All values below are estimates from a machine-learned model of what the named method would give, not calculations or measurements. Some random noise has been added.

As for a Li substitutional complexed with a Ti substitutional (Li_Si–Ti_Si) in diamond cubic Si, the binding energy (positive if they attract) (between neutral defects) with surrogate DFT-HSE06 comes out at 2.6 eV.
For a vacancy decorated with three Zn on adjacent substitutional sites in diamond-cubic Ge (Fd-3m) after capturing the O_i defect, the capture energy (drop in energy on adding one neutral interstitial to the neutral cluster) at the surrogate DFT-HSE06 level of theory is 3.1 eV.
We consider an interstitial Cl atom attached to the Zn3V cluster in Si (remark: all defects neutral), for which the surrogate DFT-HSE06 binding energy of the added interstitial is 5.41 eV.
In the surrogate DFT-HSE06 description of a defect pair of substitutional F and substitutional vanadium in Si-I, the binding energy Eb (neutral defects, energy released on pairing) is 2.34 eV.
The surrogate DFT-HSE06 value of the binding energy (positive if they attract) (between neutral defects) for a nearest-neighbor Zrᵢ–Se_Ge pair in diamond-cubic germanium (Fd3̄m, no. 227) is 2.0 eV.
If you need the E_b for neutral defects (> 0 is attractive) for a defect pair of substitutional Ti and substitutional Li in diamond-cubic Ge, surrogate DFT-HSE06 gives 1.7 eV.
Next is interstitial Pd next to interstitial Ru in diamond-cubic Ge (Fd-3m), where surrogate DFT-HSE06 puts the binding energy for neutral pair from neutral constituents (isolated defects minus complex) at 0.97 eV.
The short answer is that the surrogate DFT-HSE06 neutral-interstitial binding energy for an extra Zn atom between lattice sites bound to a dopant-vacancy complex of composition ZnV in silicon-I is 4.7 eV.
As for Sn on Ge's site next to interstitial Na in zinc-blende SiGe (F-43m, an ordered alloy), the complex binding energy (neutral defects, positive = bound) with surrogate DFT-HSE06 comes out at -0.10 eV.
For the niobium-aluminum pair (NbSi–AlSi) in elemental silicon, the binding energy Eb (energy cost of separating the pair) for neutral defects expected from surrogate DFT-HSE06 is 0.66 eV.
The surrogate DFT-HSE06 result for the E_bind (neutral defects, isolated defects minus complex) of Au on Si's site next to interstitial C in zinc-blende SiGe (F-43m, an ordered alloy) is 0.9 eV.
Surrogate DFT-HSE06 | interstitial platinum adjacent to interstitial lithium in Ge | pairing energy (neutral defects, energy cost of separating the pair) | 1.01 eV
For reference, the surrogate DFT-HSE06 interstitial trapping energy for the defect in diamond cubic silicon made by adding the Pt_i defect to the Al3V cluster (remark: all defects neutral) is 3.9 eV.
Surrogate DFT-HSE06 predicts the E_b for neutral defects (isolated defects minus complex) for a sodium–palladium defect pair (Na_{Ge}–Pd_{i}) in diamond-cubic germanium to be 2.7 eV.
For a Se–F defect pair (Se<sub>Ge</sub>–F<sub>i</sub>) in zinc-blende SiGe (compositionally ordered alloy), the binding energy E<sub>b</sub> (energy released on pairing) for neutral pair from neutral constituents at the surrogate DFT-HSE06 level of theory is about 1.8 eV.
